MgGe(SbO4)2 [C2/m] (at 300 K) was studied in ML-r²SCAN, where its isotopically pure lattice thermal conductivity equals 20 W/(m K).

ordered BaSe₀.₅S₀.₅ [P3m1] (at T = 300 K) was studied in ML-r2SCAN+rVV10, where its isotopically pure lattice thermal conductivity equals 5 W/(m K).

Lu₂GeBr₂ [R3̄m] (temperature: 300) was studied in ML-r2SCAN+D4, where its mean lattice thermal conductivity with one isotope of each element at 300 K by the Boltzmann equation in r2SCAN equals 5 W/(m K).

BaMg₃NpPb₂Se₁₀ [Imm2] was studied in ML-r2SCAN+rVV10, where its mean lattice thermal conductivity with one isotope of each element at 300 K by the Boltzmann equation in r2SCAN equals 0.7 W/(m K).

LuNbO₄ [C2/c] (at T = 300 K) was studied in ML-r²SCAN, where its isotopically pure lattice thermal conductivity equals 5 W/(m K).

Within ML-r2SCAN+rVV10, Na₃CeY₂S₆ [C2/m] (temperature: 300) is found to have a mean lattice thermal conductivity with one isotope of each element at 300 K by the Boltzmann equation in r2SCAN of 4 W/(m K).

Within ML-r²SCAN, MgAs₂ [P4₁2₁2] (temperature: 300) is found to have a mean lattice thermal conductivity with one isotope of each element at 300 K by the Boltzmann equation in r2SCAN of 7 W/(m K).

Within ML-r2SCAN+rVV10, Ta₂O₅ [P4bm] (at T = 300 K) is found to have an isotopically pure lattice thermal conductivity of 6 W/(m K).

Within ML-r2SCAN+rVV10, Ca2SeCl2 [P-3m1] is found to have a mean lattice thermal conductivity with one isotope of each element at 300 K by the Boltzmann equation in r2SCAN of 4 W/(m K).

MgW₂O₆ [P3̄1m] (at T = 300 K) was studied in ML-r²SCAN, where its isotopically pure lattice thermal conductivity equals 6 W/(m K).

Within ML-r²SCAN, YGe₃O₂ [P3̄m1] (temperature: 300) is found to have a mean lattice thermal conductivity with one isotope of each element at 300 K by the Boltzmann equation in r2SCAN of 9 W/(m K).

RbSn₂(AsO₄)₃ [R3̄] (temperature: 300) was studied in ML-r²SCAN, where its mean lattice thermal conductivity with one isotope of each element at 300 K by the Boltzmann equation in r2SCAN equals 1.8 W/(m K).

Within ML-r²SCAN, Na₃SbS₃ [Pm] (at T = 300 K) is found to have an isotopically pure lattice thermal conductivity of 0.8 W/(m K).

Within ML-r²SCAN, BaSeO₃ [Cc] (at T = 300 K) is found to have an isotopically pure lattice thermal conductivity of 1.1 W/(m K).

Within ML-r²SCAN, BaPbV₂O₈ [P3̄] (at T = 300 K) is found to have an isotopically pure lattice thermal conductivity of 1.2 W/(m K).

CaZrBi2Te3S3 [Cmc21] was studied in ML-r²SCAN, where its mean lattice thermal conductivity with one isotope of each element at 300 K by the Boltzmann equation in r2SCAN equals 1.2 W/(m K).

Na₃PaU₂N₆ [C2/m] (at T = 300 K) was studied in ML-r²SCAN, where its isotopically pure lattice thermal conductivity equals 7 W/(m K).

Within ML-r²SCAN, Li₂CuP₂O₇ [Imma] (at T = 300 K) is found to have an isotopically pure lattice thermal conductivity of 4 W/(m K).

Within ML-r²SCAN, Ca₆ZrO₈ [Fm3̄m] is found to have a mean lattice thermal conductivity with one isotope of each element at 300 K by the Boltzmann equation in r2SCAN of 8 W/(m K).

FrRb₂Au₃P₂ [Pmn2₁] was studied in ML-r²SCAN, where its mean lattice thermal conductivity with one isotope of each element at 300 K by the Boltzmann equation in r2SCAN equals 0.5 W/(m K).

Ba₁₁SnO₁₂ [P4₂mc] (at T = 300 K) was studied in ML-r²SCAN, where its isotopically pure lattice thermal conductivity equals 1.1 W/(m K).

BiTiNbO₆ [I4₁cd] (at T = 300 K) was studied in ML-r²SCAN, where its isotopically pure lattice thermal conductivity equals 2.3 W/(m K).

Within ML-r²SCAN, CdTe₂ [Pnnm] (temperature: 300) is found to have a mean lattice thermal conductivity with one isotope of each element at 300 K by the Boltzmann equation in r2SCAN of 0.9 W/(m K).

MgSc₃AlZnO₈ [Ima2] was studied in ML-r²SCAN, where its mean lattice thermal conductivity with one isotope of each element at 300 K by the Boltzmann equation in r2SCAN equals 11 W/(m K).

Within ML-r²SCAN, CsRbHfTe₃ [P2₁/c] (temperature: 300) is found to have a mean lattice thermal conductivity with one isotope of each element at 300 K by the Boltzmann equation in r2SCAN of 0.31 W/(m K).

ordered AlAs₀.₅P₀.₅ [R3m] was studied in ML-r²SCAN, where its mean lattice thermal conductivity with one isotope of each element at 300 K by the Boltzmann equation in r2SCAN equals 62 W/(m K).

K₃SbO₄ [P2/c] (at T = 300 K) was studied in ML-r²SCAN, where its isotopically pure lattice thermal conductivity equals 1.6 W/(m K).

Within ML-r²SCAN, Sr₃Cr₂S₆ [R3̄c] (at T = 300 K) is found to have an isotopically pure lattice thermal conductivity of 2.3 W/(m K).

KSr2Hg2V3O12 [I41/acd] (temperature: 300) was studied in ML-r²SCAN, where its mean lattice thermal conductivity with one isotope of each element at 300 K by the Boltzmann equation in r2SCAN equals 1.1 W/(m K).

AlGeTe₃ [R3̄] (temperature: 300) was studied in ML-r2SCAN+D4, where its mean lattice thermal conductivity with one isotope of each element at 300 K by the Boltzmann equation in r2SCAN equals 4 W/(m K).

Cd₃Se₂S [P3m1] (at T = 300 K) was studied in ML-r2SCAN+rVV10, where its isotopically pure lattice thermal conductivity equals 6 W/(m K).

Within ML-r²SCAN, ErInSb2O8 [P2] (at 300 K) is found to have an isotopically pure lattice thermal conductivity of 10 W/(m K).